ML-r2SCAN with HSE06 band edges gives an aluminum vacancy in CaAlTiN3 in Cc (growth conditions most conducive to defect formation) (remark: further charges may be stable) a formation energy with Fermi level in mid gap of 5.30 eV.

ML-r2SCAN+rVV10 with HSE06 band edges gives selenium-site bromine in BaAsSe3 in P21/c (growth conditions most conducive to defect formation) (remark: further charges may be stable) a formation energy with Fermi level in mid gap of 1.23 eV.

ML-r2SCAN with HSE06 band edges gives a fluorine vacancy in LiEr3Si2O8F2 in C2/c (growth conditions most conducive to defect formation) (remark: further charges may be stable) a formation energy with Fermi level in mid gap of -0.21 eV.

ML-r2SCAN+rVV10 with HSE06 band edges predicts that selenium-site bromine in Tl2HfSe3 in P21/m (growth conditions most conducive to defect formation) (remark: further charges may be stable) has a formation energy with Fermi level in mid gap of 0.30 eV.

ML-r2SCAN with HSE06 band edges predicts that phosphorus-site vanadium in Cu4SnP10 in R3m (growth conditions most conducive to defect formation) (remark: further charges may be stable) has a formation energy with Fermi level in mid gap of 2.54 eV.

an ML model of the study of a defect (r2SCAN, against HSE06's band edges) gives tin-site manganese in BeSnSb2 in I-42d (remark: further charges may be stable) a defect's formation energy in mid-gap, under the growth that favours it of 0.74 eV.

an ML model of the study of a defect (r2SCAN+rVV10, against HSE06's band edges) gives interstitial Cu in SnCl2 in Pnma (remark: further charges may be stable) a defect's formation energy in mid-gap, under the growth that favours it of 0.93 eV.

an ML model of the study of a defect (r2SCAN, against HSE06's band edges) predicts that copper-site iron in BaTlCuHgO4 in P2/m (remark: further charges may be stable) has a defect's formation energy in mid-gap, under the growth that favours it of 1.20 eV.

ML-r2SCAN with HSE06 band edges predicts that interstitial H in Mg3ZnS4 in P-43m (in the growth that favours it most) (remark: further charges may be stable) has a formation energy with Fermi level in mid gap of 1.79 eV.

an ML model of the study of a defect (r2SCAN, against HSE06's band edges, with one trapped carrier's self-interaction removed) gives an interstitial oxygen atom in Ag2ZnGa2Te5 in Cm (remark: further charges may be stable) a defect's formation energy in mid-gap, under the growth that favours it of 1.45 eV.

ML-r2SCAN with HSE06 band edges predicts that sulfur-site ruthenium in Pt2HgOS4 in Pmn21 (growth conditions most conducive to defect formation) (remark: further charges may be stable) has a formation energy with Fermi level in mid gap of 3.84 eV.

ML-r2SCAN+rVV10 with HSE06 band edges predicts that bismuth-site zinc in Sr2MgBiSb in Cmc21 (growth conditions most conducive to defect formation) (remark: further charges may be stable) has a formation energy with Fermi level in mid gap of 1.53 eV.

an ML model of the study of a defect (r2SCAN, against HSE06's band edges) predicts that an interstitial copper atom in Ga2Mo3O12 in Pbcn (remark: further charges may be stable) has a defect's formation energy in mid-gap, under the growth that favours it of 0.58 eV.

an ML model of the study of a defect (r2SCAN+rVV10, against HSE06's band edges, with one trapped carrier's self-interaction removed) predicts that zinc-site aluminum in ZnBe3Se4 in I-42m (remark: further charges may be stable) has a defect's formation energy in mid-gap, under the growth that favours it of 0.19 eV.

ML-r2SCAN with HSE06 band edges predicts that interstitial Ti in TiSnO4 in I41md (in the growth that favours it most) (remark: further charges may be stable) has a formation energy with Fermi level in mid gap of -1.36 eV.

ML-r2SCAN+rVV10 with HSE06 band edges predicts that a sulfur vacancy in MgMoS4 in C2/m (growth conditions most conducive to defect formation) (remark: further charges may be stable) has a formation energy with Fermi level in mid gap of 1.53 eV.

ML-r2SCAN with HSE06 band edges predicts that barium-site potassium in BaZrO3 in R-3c (growth conditions most conducive to defect formation) (remark: further charges may be stable) has a formation energy with Fermi level in mid gap of -0.63 eV.

an ML model of the study of a defect (r2SCAN+rVV10, against HSE06's band edges) predicts that copper-site chromium in Cu2InAlTe4 in I-4 (remark: further charges may be stable) has a defect's formation energy in mid-gap, under the growth that favours it of 1.33 eV.

ML-r2SCAN with HSE06 band edges predicts that an interstitial hydrogen atom in BaY4Si5O17 in P21/m (growth conditions most conducive to defect formation) (remark: further charges may be stable) has a formation energy with Fermi level in mid gap of 1.16 eV.

ML-r2SCAN with HSE06 band edges predicts that lithium-site cerium in LiNbO3 in R3c (growth conditions most conducive to defect formation) (remark: further charges may be stable) has a formation energy with Fermi level in mid gap of -1.88 eV.

ML-r2SCAN with HSE06 band edges predicts that aluminum-site tin in Ag2AlGaS4 in I-4 (growth conditions most conducive to defect formation) (remark: further charges may be stable) has a formation energy with Fermi level in mid gap of 0.61 eV.

ML-r2SCAN with HSE06 band edges predicts that oxygen-site fluorine in Sr2ScO4 in P1 (growth conditions most conducive to defect formation) (remark: further charges may be stable) has a formation energy with Fermi level in mid gap of 0.20 eV.

ML-r2SCAN+rVV10 with HSE06 band edges gives lithium-site palladium in LiAlTe2 in I-42d (growth conditions most conducive to defect formation) (remark: further charges may be stable) a formation energy with Fermi level in mid gap of 1.03 eV.

ML-r2SCAN+rVV10 with HSE06 band edges predicts that interstitial Se in GeSnSe3 in P21/c (in the growth that favours it most) (remark: further charges may be stable) has a formation energy with Fermi level in mid gap of 1.11 eV.